Estimated by a model fitted to DFT

* Pnma Ir2Si(010) on P63/mmc Tm(0001): ML-predicted r2SCAN+rVV10 work of separation (WoS) 4.65 J m-2
* SrSn(010) deposited on LaMg3(110): ML-predicted r2SCAN+rVV10 work of separation (WoS) 0.93 J m-2
* I4/mcm Ta2B(101) on I4/mmm In(110): ML-predicted r2SCAN+rVV10 work of separation (WoS) 2.8 J m-2
* TiO(001) deposited on NiTe2(0001): ML-predicted r2SCAN+rVV10 work of separation (WoS) 1.6 J m-2